Estimates, from a fitted model

Columns: ML-estimated melting point [K]; ML-estimated Debye temperature [K]; ML-estimated bulk modulus [GPa]
S₂V₅ = 1867 510 188
Bi₄CrEu₂O₁₂V = 1429 290 86
CFe = 1736 650 225
Y6Pt23 = 2173 260 195
Br₆CeK₃ = 910 150 15.3
CaO₆Sr₅ = 2499 440 96
N₅Sc₆ = 2864 740 191
ZnPb2Au2F12 = 765 200 40.1
Al₂Ge₂O₈Sr = 1833 430 79
ZnO₀.₉₉Cl₀.₀₁ = 2161 420 139
BrFHg = 599 140 40.9
CeNa₈O₆ = 1287 460 58
Mn2Fe0.92Cu0.08In = 1258 300 91
AlCrO3 = 2409 820 238
F₁₁Hf₃N₃Pb₂ = 1068 240 54
Dy₂₆In₉Ir₈ = 1424 200 74
LaRu₃ = 1664 200 147
Lu₁.₉₈Mn₀.₀₂In = 1663 190 66
CeCs₈O₆ = 1003 150 28.0
cubic AlF₆Li₂Na (Fm3̄m) = 1074 530 58
cubic elemental fluorine (Fm3̄m) = 80.7 160 4.10
I3OAs = 438 120 11.4
PbS₀.₃₉Se₀.₆₁ = 1292 170 52
Cl₁₂Se₂Ti = 354 160 9.3